Estimates from a network trained on simulations for possibly hypothetical materials (not first-principles results).

## CaAl2SiS6 [P1], at 300 K
ML-r2SCAN+rVV10 results
percentage of κ<sub>lat</sub> carried by phonon coherences: 15.0

## CaAl<sub>2</sub>As<sub>2</sub> [R-3m, no. 166], at T = 300 K
ML-r²SCAN results
percentage of κ<sub>lat</sub> carried by phonon coherences: 0.8

## BaSr<sub>2</sub>SbP [P4mm, no. 99], at T = 300 K
ML-r2SCAN+rVV10 results
percentage of κ<sub>lat</sub> carried by phonon coherences: 4.3

## SrMn<sub>3</sub>O<sub>4</sub> [Pm-3m, no. 221], at T = 300 K
ML-r²SCAN results
percentage of κ<sub>lat</sub> carried by phonon coherences: 13.6

## Sc<sub>4</sub>Tl<sub>2</sub>O<sub>9</sub> [P-3c1, no. 165], at T = 300 K
ML-r²SCAN results
percentage of κ<sub>lat</sub> carried by phonon coherences: 8.8

## CaRhTeO6 [P42nm], at 300 K
ML-r2SCAN+U results
percentage of κ<sub>lat</sub> carried by phonon coherences: 3.0

## LiFeO<sub>2</sub> [I4<sub>1</sub>/amd, no. 141], at T = 300 K
ML-r²SCAN results
percentage of κ<sub>lat</sub> carried by phonon coherences: 9.1

## Ce<sub>3</sub>AgSiS<sub>7</sub> [P6<sub>3</sub>, no. 173], at T = 300 K
ML-r²SCAN results
percentage of κ<sub>lat</sub> carried by phonon coherences: 10.1

## BaCuAsS<sub>3</sub> [Pbam, no. 55], at T = 300 K
ML-r²SCAN results
percentage of κ<sub>lat</sub> carried by phonon coherences: 17.3

## WGeMoO<sub>6</sub> [P-31c, no. 163], at T = 300 K
ML-r2SCAN+U results
percentage of κ<sub>lat</sub> carried by phonon coherences: 2.9

## Sr<sub>2</sub>Zn<sub>3</sub>O<sub>3</sub>S<sub>2</sub> [Pbam, no. 55], at T = 300 K
ML-r²SCAN results
percentage of κ<sub>lat</sub> carried by phonon coherences: 13.6

## Ca<sub>11</sub>Sc<sub>3</sub>Si<sub>2</sub>P<sub>10</sub>WN<sub>5</sub> [P-1, no. 2], at T = 300 K
ML-r²SCAN results
percentage of κ<sub>lat</sub> carried by phonon coherences: 14.2

## MgRhTcO<sub>6</sub> [P4<sub>2</sub>nm, no. 102], at T = 300 K
ML-r2SCAN+U results
percentage of κ<sub>lat</sub> carried by phonon coherences: 3.4

## Sr<sub>2</sub>PN<sub>3</sub> [P-1, no. 2], at T = 300 K
ML-r²SCAN results
percentage of κ<sub>lat</sub> carried by phonon coherences: 8.3

## Ba2Bi2O5 [Pnma], at 300 K
ML-r²SCAN results
percentage of κ<sub>lat</sub> carried by phonon coherences: 15.3

## Mg3Fe4Mo6O24 [P-1], at 300 K
ML-r²SCAN results
percentage of κ<sub>lat</sub> carried by phonon coherences: 26.2

## NO3Br [P21/m], at 300 K
ML-r²SCAN results
percentage of κ<sub>lat</sub> carried by phonon coherences: 19.7

## TbBi<sub>2</sub>O<sub>4</sub>Br [Cc, no. 9], at T = 300 K
ML-r²SCAN results
percentage of κ<sub>lat</sub> carried by phonon coherences: 5.2

## Zn<sub>2</sub>HoTaO<sub>6</sub> [P2<sub>1</sub>/c, no. 14], at T = 300 K
ML-r²SCAN results
percentage of κ<sub>lat</sub> carried by phonon coherences: 23.8

## SbIr<sub>3</sub>O<sub>6</sub> [P4/ncc, no. 130], at T = 300 K
ML-r2SCAN+rVV10 results
percentage of κ<sub>lat</sub> carried by phonon coherences: 2.5

## α-LaB<sub>3</sub>O<sub>6</sub>, at T = 300 K
ML-r²SCAN results
percentage of κ<sub>lat</sub> carried by phonon coherences: 6.9

## Rb2HgH4 [P21/m], at 300 K
ML-r²SCAN results
percentage of κ<sub>lat</sub> carried by phonon coherences: 21.8

## InAuHfSe<sub>2</sub>S [Cmcm, no. 63], at T = 300 K
ML-r²SCAN results
percentage of κ<sub>lat</sub> carried by phonon coherences: 17.4

## CaSi<sub>2</sub>As<sub>2</sub> [P6<sub>3</sub>/mmc, no. 194], at T = 300 K
ML-r²SCAN results
percentage of κ<sub>lat</sub> carried by phonon coherences: 1.1

## Li<sub>6</sub>Ac<sub>3</sub>La<sub>3</sub>Bi<sub>8</sub> [P4mm, no. 99], at T = 300 K
ML-r2SCAN+rVV10 results
percentage of κ<sub>lat</sub> carried by phonon coherences: 4.2

## ZnIn2SnAs4 [I-42m], at 300 K
ML-r2SCAN+rVV10 results
percentage of κ<sub>lat</sub> carried by phonon coherences: 0.8

## NiSnTeO<sub>6</sub> [P4/mmm, no. 123], at T = 300 K
ML-r2SCAN+U results
percentage of κ<sub>lat</sub> carried by phonon coherences: 1.3

## ZnCd<sub>4</sub>HgSe<sub>6</sub> [Cmc2<sub>1</sub>, no. 36], at T = 300 K
ML-r2SCAN+rVV10 results
percentage of κ<sub>lat</sub> carried by phonon coherences: 13.6

## NdOF [R-3m], at 300 K
ML-r²SCAN results
percentage of κ<sub>lat</sub> carried by phonon coherences: 3.2

## NaMnZn<sub>2</sub>Ga<sub>3</sub>Te<sub>4</sub>O<sub>4</sub> [I-42m, no. 121], at T = 300 K
ML-r²SCAN results
percentage of κ<sub>lat</sub> carried by phonon coherences: 4.6

## Sr<sub>6</sub>Te<sub>3</sub>O<sub>2</sub>S [C2/m, no. 12], at T = 300 K
ML-r2SCAN+rVV10 results
percentage of κ<sub>lat</sub> carried by phonon coherences: 7.3

## Bi<sub>2</sub>SeO<sub>6</sub> [P321, no. 150], at T = 300 K
ML-r²SCAN results
percentage of κ<sub>lat</sub> carried by phonon coherences: 31.5